Approximate values from a learned model for known or invented materials:

[ML-r2SCAN] Tl₃GeTe₃ (R3̄, no. 148), neutral missing Ge atom (v(Ge)), Ge-rich: formation energy = 1.2 eV